ML-r2SCAN predicts that the (010) surface plane of magnesium molybdenum oxide (Mg3MoO6) (space group P21/c, no. 14) has an ionization potential of 6.75 eV. ML-r2SCAN+rVV10 gives the (210) surface plane of HgCdSbBr (space group P213, no. 198) an ionization potential of 5.29 eV. ML-r2SCAN+rVV10 gives the (10-10) surface plane of tungsten molybdenum sulfide (W3Mo22S47) (space group P31m, no. 157) an ionization potential of 5.07 eV. ML-r2SCAN predicts that the (110) surface plane of strontium cadmium beryllium fluoride (SrCdBe2F8) (space group P-1, no. 2) has an ionization potential of 8.85 eV. ML-r2SCAN predicts that the (011) surface plane of holmium lithium sulfide (HoLiS2) (space group Pnma, no. 62) (remark: 4f levels left out) has an ionization potential of 5.75 eV. ML-r2SCAN+rVV10 predicts that the (131) surface plane of KGaOS (space group Cmcm, no. 63) has an ionization potential of 5.07 eV. ML-r2SCAN predicts that the (11-1) surface plane of Li4Ca3Ge2N6 (space group C2/m, no. 12) has an ionization potential of 3.46 eV. ML-r2SCAN+rVV10 gives the (110) surface plane of LiGaSe2 (lithium selenogallate) (space group C2/c, no. 15) an ionization potential of 5.86 eV. ML-r2SCAN+rVV10 gives the (001) surface of Cs3K9In8As3P9 (space group P-1) an ionization potential of 2.20 eV. ML-r2SCAN+U gives the (100) surface plane of TeMoWO9 (space group P21/m, no. 11) an ionization potential of 8.74 eV. ML-r2SCAN predicts that the (100) surface plane of Li2ZrO3 (lithium metazirconate) (space group C2/m, no. 12) has an ionization potential of 5.67 eV. ML-r2SCAN gives the (12-1) surface plane of strontium silver tantalum oxide (Sr2AgTaO6) (space group P21/m, no. 11) an ionization potential of 6.22 eV. ML-r2SCAN gives the (100) surface plane of CaCoTeO6 (space group P-1, no. 2) an ionization potential of 5.96 eV. ML-r2SCAN predicts that the (0001) surface of BeGe10N14 (space group P3m1) has an ionization potential of 5.99 eV. ML-r2SCAN+rVV10 predicts that the (110) surface plane of chalcopyrite MgSnSb2 has an ionization potential of 5.06 eV. ML-r2SCAN predicts that the (111) surface plane of PtIn6Si2O9 (space group Fm-3m, no. 225) has an ionization potential of 5.62 eV.